In place of calculations or measurements, all entries below give a machine-learned model's estimate of what the named method would yield. Some random noise has been added.

Density functional theory with estimated HSE06 puts the association energy for neutral defects (positive means attraction) for the Cu_{i}–Cl_{i} pair in bromellite (BeO) at 4.84 eV.
Estimated HSE06 | Zn on Mg's site next to interstitial Ag in MgO (Fm-3m) | pairing energy (neutral pair from neutral constituents, > 0 is attractive) | 1.3 eV
For the E_bind for neutral pair from neutral constituents (positive means attraction) of a complex of a Na-on-Al substitution and a Sb-on-Al substitution in theta-alumina, estimated HSE06 yields 7.4 eV.
In the case of interstitial Au next to interstitial Na in HfSiO4 (I41/amd), the binding energy (positive if they attract) (between neutral defects) from estimated HSE06 is about 3.4 eV.
System: interstitial manganese next to arsenic substituting for gallium in monoclinic Ga2O3; functional: estimated HSE06; binding energy (positive if they attract) (between neutral defects): 1.13 eV.
If you need the pairing energy (neutral defects, positive if bound) for copper at an interstitial site adjacent to substitutional antimony on the oxygen site in A-La<sub>2</sub>O<sub>3</sub>, estimated HSE06 gives 3.4 eV.
Within estimated HSE06, the pair binding energy (energy of the isolated neutral defects minus that of the neutral pair) for the nearest-neighbour configuration of the gallium-on-Mo substitution and a single sulfur adatom in monolayer MoSe$_{2}$ comes to 0.6 eV.
When a B–Mn defect pair (B<sub>i</sub>–Mn<sub>i</sub>) in zinc-blende BAs is treated with estimated HSE06, the binding energy of the complex (neutral defects, positive means attraction) is 1.3 eV.
For the Al_i–Nb_B complex in hexagonal boron nitride, estimated HSE06 gives the complex binding energy (neutral defects, isolated defects minus complex) as 4.4 eV.
At the estimated HSE06 level, the binding energy (positive if they attract) (between neutral defects) for vanadium in an interstitial position adjacent to palladium in an interstitial position in zinc-blende indium(III) phosphide (F-43m) is about 1.0 eV.
